Machine-learning estimates, not calculations

According to surrogate r²SCAN+rVV10, rhombohedral InF3(10-14) grown on cubic K2S(110) has a work of separation of 1.6 J/m².

According to surrogate r²SCAN+rVV10, rhombohedral Ca2PI(10-14) grown on orthorhombic BaTiO3(100) has a work of separation of 1.04 J/m².

At the surrogate r²SCAN+rVV10 level, cubic PdCu3(100) grown on tetragonal In(110) shows a work of separation of 2.58 J/m².

At the surrogate r²SCAN+rVV10 level, Fd-3m Ti2C(110) on I4/mmm Pt2Si(101) shows a work of separation of 4.46 J/m².

At the surrogate r²SCAN+rVV10 level, B-terminated ScB2(11−21) (aluminium diboride type) covered by In(101) (remark: this method has passed no lab check, and failed one on pairs that react) shows a work of separation of 1.89 J/m².

At the surrogate r²SCAN+rVV10 level, monoclinic ZrSe3(001) grown on orthorhombic Pb2OClF(111) shows a work of separation of 0.3 J/m².

According to surrogate r²SCAN+rVV10, Be(0001) on Nb2O5(110) (B-type pentoxide structure) (remark: this method failed a lab check: a work of adhesion's change between two substrates) has a work of separation of 1.1 J/m².

According to surrogate r²SCAN+rVV10, Ca-terminated CaSnO3(010) (orthorhombic perovskite type) covered by Mo(110) (remark: this method failed a lab check: a work of adhesion's change between two substrates) has a work of separation of 1.46 J/m².

According to surrogate r²SCAN+rVV10, cubic BaZrO3(100) grown on monoclinic ZrSe3(001) has a work of separation of 0.45 J/m².

According to surrogate r²SCAN+rVV10, cubic PtIn2(111) grown on cubic TbMg(100) has a work of separation of 2.57 J/m².

According to surrogate r²SCAN+rVV10, Ir(001) on LaPO4(010) (monazite structure) (remark: this method failed a lab check: a work of adhesion's change between two substrates) has a work of separation of 0.86 J/m².

According to surrogate r²SCAN+rVV10, rhombohedral Ga2O3(0001) grown on trigonal GeO2(10-10) has a work of separation of 1.78 J/m².

At the surrogate r²SCAN+rVV10 level, monoclinic Pt3Si(10-1) grown on cubic Pr2O3(110) (remark: this method failed a lab check: work of separation) shows a work of separation of 1.97 J/m².

At the surrogate r²SCAN+rVV10 level, tetragonal MoSi2(101) grown on cubic YNiSb(110) (remark: this method failed a lab check: work of separation) shows a work of separation of 2.35 J/m².

At the surrogate r²SCAN+rVV10 level, tetragonal Ta2Si(112) grown on cubic Ca(111) shows a work of separation of 2.21 J/m².

At the surrogate r²SCAN+rVV10 level, P-6m2 NbN(10-10) on P-3m1 CaMg2N2(10-11) (remark: this method failed a lab check: work of separation) shows a work of separation of 0.99 J/m².

According to surrogate r²SCAN+rVV10, cubic ZrW2(100) grown on cubic La(100) has a work of separation of 3.29 J/m².

At the surrogate r²SCAN+rVV10 level, Li2O(110) (antifluorite type) covered by CuAu(101) (remark: this method failed a lab check: a work of adhesion's change between two substrates) shows a work of separation of 1.17 J/m².

According to surrogate r²SCAN+rVV10, Au(111) on Hf-ended SrHfO3(010) (orthorhombic perovskite structure) (remark: this method failed a lab check: a work of adhesion's change between two substrates) has a work of separation of 1 J/m².

According to surrogate r²SCAN+rVV10, tetragonal TiAl3(001) grown on tetragonal Zr3Si(100) has a work of separation of 3.3 J/m².

At the surrogate r²SCAN+rVV10 level, cubic VH2(110) grown on cubic Au(110) shows a work of separation of 2.46 J/m².

At the surrogate r²SCAN+rVV10 level, cubic HfMo2(110) grown on orthorhombic Cu2SnTe3(010) shows a work of separation of 2.75 J/m².

According to surrogate r²SCAN+rVV10, Na(110) on Sc-ended ScB2(11−21) (aluminium diboride structure) (remark: this method has passed no lab check, and failed one on pairs that react) has a work of separation of 0.78 J/m².

At the surrogate r²SCAN+rVV10 level, cubic C(100) grown on tetragonal ThOSe(001) shows a work of separation of 1.18 J/m².